Surrogate-model predictions for real and hypothetical materials (not calculations)

With ML-r²SCAN, we obtain for NbV$_3$Ir$_2$ (Cmmm) an intraband plasma frequency of 3.73 eV.

With ML-r²SCAN, we obtain for HfTiAl2 (Pmmn) an intraband plasma frequency of 3.29 eV.

With ML-r²SCAN, we obtain for Hf$_{10}$TlSi (C2/m) an intraband plasma frequency of 2.22 eV.

Calculations on FeGa4 (Im-3m) with ML-r2SCAN, from the Fermi surface yield an average plasma frequency of 3.44 eV.

With ML-r²SCAN, we obtain for In6Ga4Ag3Au2 (I4/mmm) an intraband plasma frequency of 6.30 eV.

Calculations on Zn6Ni16Sn (P4/mmm) with ML-r²SCAN yield an intraband plasma frequency of 3.88 eV.

Calculations on HoIr$_2$P$_2$ (I4/mmm) with ML-r²SCAN yield an intraband plasma frequency of 3.94 eV.

Calculations on Y$_7$Al$_5$In$_4$ (C2/m) with ML-r²SCAN yield an intraband plasma frequency of 2.27 eV.

Calculations on Bi$_5$Al$_2$Sb (I4/mcm) with ML-r²SCAN yield an intraband plasma frequency of 4.09 eV.

Calculations on ScLiCuGa (F-43m) with ML-r²SCAN yield an intraband plasma frequency of 4.22 eV.

With ML-r²SCAN, we obtain for VGa$_8$Co$_3$Ru$_2$ (C2/m) an intraband plasma frequency of 2.06 eV.

Calculations on V$_5$Cr$_4$Fe (P4/mmm) with ML-r²SCAN yield an intraband plasma frequency of 4.71 eV.

Calculations on Ni$_{12}$Ge$_3$Au (P-6m2) with ML-r²SCAN yield an intraband plasma frequency of 3.04 eV.

Calculations on Mn$_4$AlGaO$_{12}$ (Cmmm) with ML-r2SCAN+U yield an intraband plasma frequency of 1.28 eV.

Calculations on Y$_3$RuAg (C2/m) with ML-r²SCAN yield an intraband plasma frequency of 2.43 eV.

With ML-r²SCAN, we obtain for Al$_2$Ga$_3$Rh$_{25}$ (P-31m) an intraband plasma frequency of 3.94 eV.